Estimates from a network trained on simulations for possibly hypothetical materials.

Task: estimate the ML-HSE06, on the structure from r2SCAN+U result for LiNiPO$_{4}$ (lithium nickel phosphate) [Pnma].
Answer: clamped-ion dielectric permittivity ε(∞) 3.00

Q: What does ML-HSE06 give for BaZnS2 [I-42d]?
A: The clamped-ion dielectric permittivity ε(∞) is 5.14.

Task: estimate the ML-HSE06 result for Rb$_{3}$GdHf$_{2}$O$_{4}$N$_{2}$ [C2/m].
Answer: clamped-ion dielectric permittivity ε(∞) 4.09

Task: estimate the ML-HSE06 result for Sr7Ir4O19 [P-1].
Answer: clamped-ion dielectric permittivity ε(∞) 5.65

Task: estimate the ML-r²SCAN result for InGa5O8F2 [C2/m].
Answer: r2SCAN-calculated ε$_{inf}$ 3.41

Q: What does ML-HSE06 give for YScS$_{3}$ [Pnma]?
A: The clamped-ion dielectric permittivity ε(∞) is 6.63.

Q: What does ML-HSE06, on the structure from r2SCAN+rVV10 give for BaMn$_{2}$S$_{3}$ [P2$_{1}$/m]?
A: The HSE06 electronic dielectric constant is 5.48.

Task: estimate the ML-r²SCAN result for Al$_{2}$(SO$_{4}$)$_{2}$·H$_{2}$O [P3$_{1}$].
Answer: r2SCAN-calculated ε$_{inf}$ 2.50